ML-r2SCAN gives cubic DyY$_6$S$_8$ (space group Fm$\bar{3}$m) a formation enthalpy of -2.37 eV atom⁻¹.
ML-r²SCAN with HSE06's shift predicts that amorphous Ge45B40P15 oxide (remark: a learned potential made the glass; this method failed a lab check) has a predicted optical band gap E$_g$ from the Tauc plot of 5.63 eV.
ML-r²SCAN+rVV10 predicts that orthorhombic Ag$_2$ZnI$_4$ (space group Pmn2$_1$) has a modulus of elasticity in shear of 6.4 GPa.
ML-LDA gives gamma-brass Cu$_9$Al$_4$ a predicted band-gap energy of 0.00 eV.
ML-r2SCAN gives cubic K$_2$LiRhH$_6$ (space group Fm$\bar{3}$m) a r2SCAN high-frequency relative permittivity of 3.32.
ML-r2SCAN gives monoclinic DyCdSiAg$_3$Se$_6$ (space group P2$_1$/c) an electronic dielectric constant of 7.64.
ML-r2SCAN predicts that the (010) surface plane of monoclinic LuSnO$_3$ (space group P2$_1$/c) (from the bulk band edges) has an ionization potential (IP) of 5.42 eV.
ML-HSE06 gives amorphous Si13Ga20S67 (remark: a learned potential made the glass) a predicted gap without tail states of 3.01 eV.
ML-r²SCAN+rVV10 predicts that monoclinic Si$_2$AsP$_{43}$RuPt$_{18}$ (space group P2$_1$/c) has a modulus of elasticity in shear of 112 GPa.
ML-r2SCAN predicts that AgRh on amorphous HfO2 (remark: a learned potential made the glass; this method failed a lab check) has an EWF of 4.17 eV.
ML-HSE06 gives Mg replacing Zn in cubic ZnBe$_3$Se$_4$ (space group P$\bar{4}$3m) (remark: further charges may be stable) a (0/1-) defect level above the top of the valence band of 3.58 eV.
ML-r²SCAN with HSE06 band edges gives P replacing Se in tetragonal Zn$_2$SeS (space group P$\bar{4}$m2) (remark: further charges may be stable) a (0/1-) defect level above the top of the valence band of 0.59 eV.
ML-r²SCAN and r²SCAN+rVV10 predicts that monoclinic K$_2$NpGeTe$_4$ (space group P2/m) has a static dielectric constant ε$_0$ of 24.1.
ML-r2SCAN predicts that Hf4Ni2AuP (space group Pm) has a plasma frequency ω$_p$ of 2.98 eV.
ML-r2SCAN gives rhombohedral Ti$_6$SiN$_7$ (space group R$\bar{3}$m) a compression modulus of 281 GPa.
ML-r²SCAN+rVV10 with HSE06 band edges gives HfSi(110) deposited on tetragonal BaTiO$_3$(100), coincidence cell 2 (remark: this method failed a lab check) an n-type Schottky barrier of 0.19 eV.